| Compound | Space group | System | Method | Remark | Result |
|---|---|---|---|---|---|
| Se6H12N2O6P2Zn2(102) slab | P2_1/c | from the bulk band edges | ML-r2SCAN+rVV10 | - | ionisation energy 5.87 eV |
| wurtzite-stannite copper zinc silicon sulfide(010) slab | - | - | ML-r2SCAN+rVV10 | - | ionisation energy 5.17 eV |
| ML MoS2 covered by a-Zr0.8Si0.2O1.71N0.19 | - | - | ML-r2SCAN with hybrid band edges | a learned potential made the glass; this method failed a lab check | conduction band lineup (Zr0.8Si0.2O1.71N0.19 measured from MoS2) 1.82 eV |
| CaF2 (110) covered by V5Si3 (100) | - | - | ML-r2SCAN+rVV10 with HSE06 band edges | this method failed a lab check | Φ_Bn 2.32 eV |
| BeZnCu2O4 | Pna2_1 | - | ML-HSE06 hybrid DFT | - | predicted bandgap 3.05 eV |
| SrCaSi (001)/Sr4As2O (001) interface | - | - | ML-r2SCAN+rVV10 | this method failed a lab check | work of separation per unit area 0.89 J m⁻² |
| Ba2BiInS5 | Cmc2_1 | Mg substituting for In (Mg_In) | ML-HSE06 hybrid DFT | further charges may be stable | acceptor ionization energy (-1/0) 0.15 eV |
| Ti3Ga2Zn | P4/mmm | - | ML-r2SCAN meta-GGA | - | bulk modulus 123 GPa |
| LaGe/AlGaN2 (10-10) | - | - | ML-r2SCAN with HSE06 band edges | this method failed a lab check | Φ_Bn 1.78 eV |
| FePb2 | I4/mcm | - | ML-r2SCAN meta-GGA | - | enthalpy of formation 0.26 eV/atom |
| Au3NaF6 | P2_1/c | - | ML-r2SCAN meta-GGA | - | conduction-band effective mass 6.6 m_e |
| Sc2Os3Al9(31-1) slab | C2/c | - | ML-r2SCAN meta-GGA | - | specific surface energy 1.92 J m⁻² |
| Y2Mg2O5(001) slab | P2_1/m | - | ML-r2SCAN meta-GGA | - | specific surface energy 1.00 J m⁻² |
| ZnGa2GeAs4(110) slab | I-42m | - | ML-r2SCAN+rVV10 | - | specific surface energy 0.85 J m⁻² |
| SmTl | P-1 | - | ML-r2SCAN meta-GGA | 4f levels left out | predicted bandgap 0.00 eV |
| Pt12AlSn8Sb3Te12(010) slab | P1 | - | ML-r2SCAN+rVV10 | - | specific surface energy 0.98 J m⁻² |